Neural-network predictions for known or invented materials (not first-principles results):

crystal  space group  functional  predicted band gap Eg [eV]
La3LuO6  Pmna  ML-r2SCAN+rVV10  3.9
La₄Ge₃  I-43d  ML-PBEsol  0.0
Mg3ZnAg5Pd18Rh  P4/mmm  ML-r2SCAN  0.0
neptunyl(VI) fluoride (NpO₂F₂)  R-3m  ML-r2SCAN  1.1
Cu₂MnTe₄  Imma  ML-r2SCAN  0.0
GdGa₇As₇N  F-43m  ML-r2SCAN+rVV10  0.1
K16YMg14Tl22Ag  Amm2  ML-r2SCAN  0.0
Nb2CrGa6  C222  ML-r2SCAN  0.0